Surrogate-model predictions

Fm-3m MgS(100) with a Pm-3m BaNbO3(100) overlayer by ML-predicted r2SCAN+rVV10 (remark: this method failed a lab check: work of separation) → interfacial work of separation 0.92 J/m²
I41/amd YSi2(103) with a Fm-3m Ir(100) overlayer by ML-predicted r2SCAN+rVV10 → interfacial work of separation 5.42 J/m²
I4/m Ba2CaWO6(110) with a Fm-3m Ag(100) overlayer by ML-predicted r2SCAN+rVV10 (remark: this method failed a lab check: work of separation) → interfacial work of separation 0.82 J/m²
Pnma GaO2H(100) with a P-6m2 WC(10-10) overlayer by ML-predicted r2SCAN+rVV10 (remark: this method failed a lab check: work of separation) → interfacial work of separation 0.87 J/m²
P63mc AlN(10-10) with a R-3m MgCN2(01-12) overlayer by ML-predicted r2SCAN+rVV10 → interfacial work of separation 1.95 J/m²
Ba(110) on ZnGa2O4(001) (spinel structure) by ML-predicted r2SCAN+rVV10 (remark: this method failed a lab check: a work of adhesion's change between two substrates) → interfacial work of separation 1.67 J/m²
R-3m LiPb(10-11) with a P6/mmm YB2(11-20) overlayer by ML-predicted r2SCAN+rVV10 → interfacial work of separation 1.54 J/m²
Pna21 MgSiN2(010) with a Fd-3m Bi2Ir2O7(100) overlayer by ML-predicted r2SCAN+rVV10 (remark: this method failed a lab check: work of separation) → interfacial work of separation 2.15 J/m²
P63/mmc V2GaC(0001) with an I4/mcm Pt3Ge(112) overlayer by ML-predicted r2SCAN+rVV10 → interfacial work of separation 4.99 J/m²
Cmcm CrB(111) with a P-6m2 LiPd(0001) overlayer by ML-predicted r2SCAN+rVV10 → interfacial work of separation 2.94 J/m²
Pm-3m ThRh3(111) with an Im-3m Na(110) overlayer by ML-predicted r2SCAN+rVV10 → interfacial work of separation 1.4 J/m²
Cmcm CaSO4(100) on P42/mnm ZnF2(110) by ML-predicted r2SCAN+rVV10 → interfacial work of separation 0.47 J/m²
P63/mmc Sc2O2S(0001) with a P42/mnm V8N(110) overlayer by ML-predicted r2SCAN+rVV10 (remark: this method failed a lab check: work of separation) → interfacial work of separation 2.18 J/m²
P4/nmm BaHBr(001) on Fm-3m CdF2(111) by ML-predicted r2SCAN+rVV10 → interfacial work of separation 0.5 J/m²
I4/mmm Y2BiO2(001) on P212121 ZnO2H2(001) by ML-predicted r2SCAN+rVV10 (remark: this method failed a lab check: work of separation) → interfacial work of separation 2.01 J/m²
P63/mmc Ti2AlC(0001) on C2/m Ga4GeO8(20-1) by ML-predicted r2SCAN+rVV10 (remark: this method failed a lab check: work of separation) → interfacial work of separation 3.34 J/m²
P-3m1 Li2CeP2(0001) with a Fm-3m La(100) overlayer by ML-predicted r2SCAN+rVV10 (remark: this method failed a lab check: work of separation) → interfacial work of separation 1.74 J/m²
P63mc Ru7B3(11-20) on Pm-3m HfRu(110) by ML-predicted r2SCAN+rVV10 → interfacial work of separation 5.26 J/m²
R-3m PdCoO2(0001) with a P63/mmc Be(10-10) overlayer by ML-predicted r2SCAN+rVV10 → interfacial work of separation 5.45 J/m²
F-43m AlSb(111)A with a P-3m1 Sb2Te(0001) overlayer by ML-predicted r2SCAN+rVV10 (remark: this method failed a lab check: work of separation) → interfacial work of separation 0.62 J/m²
R-3m RbYS2(11-20) with an Im-3m Fe(110) overlayer by ML-predicted r2SCAN+rVV10 (remark: this method failed a lab check: work of separation) → interfacial work of separation 1.31 J/m²
I4/mcm Mo5Si3(110) on Pnma Sn2S3(001) by ML-predicted r2SCAN+rVV10 (remark: this method failed a lab check: work of separation) → interfacial work of separation 2.15 J/m²
P-4m2 InGaAs2(001) [zincblende (100)] with a C2/m BaBiO3(10-1) overlayer by ML-predicted r2SCAN+rVV10 → interfacial work of separation 1.33 J/m²
P-31m SrSb2O6(10-12) with an I-4 ZnGa2S4(100) overlayer by ML-predicted r2SCAN+rVV10 → interfacial work of separation 0.98 J/m²
R-3m Sb2Te3(0001) with a P-3m1 BaMg2Bi2(0001) overlayer by ML-predicted r2SCAN+rVV10 → interfacial work of separation 0.38 J/m²
R-3m RbErS2(10-14) on F-43m ZnTe(110) by ML-predicted r2SCAN+rVV10 → interfacial work of separation 0.41 J/m²
P4/nmm AgLaOS(102) with a Pm-3m SrHg(100) overlayer by ML-predicted r2SCAN+rVV10 (remark: this method failed a lab check: work of separation) → interfacial work of separation 1.38 J/m²
P-3m1 HfSe2(0001) with a R-3m HgIn(01-12) overlayer by ML-predicted r2SCAN+rVV10 (remark: this method failed a lab check: work of separation) → interfacial work of separation 0.44 J/m²
I-42d AgGaTe2(110) with a Pm-3n Cr3Si(110) overlayer by ML-predicted r2SCAN+rVV10 (remark: this method failed a lab check: work of separation) → interfacial work of separation 3.19 J/m²
I41/amd YSi2(103) with an I41md TaAs(001) overlayer by ML-predicted r2SCAN+rVV10 → interfacial work of separation 3.82 J/m²
Fd-3m ZrMo2(111) with a P4/mcc NbTe4(111) overlayer by ML-predicted r2SCAN+rVV10 → interfacial work of separation 3.14 J/m²
Pn-3m Ag2O(100) with a Pm-3m Ni3Si(100) overlayer by ML-predicted r2SCAN+rVV10 (remark: this method failed a lab check: work of separation) → interfacial work of separation 3.65 J/m²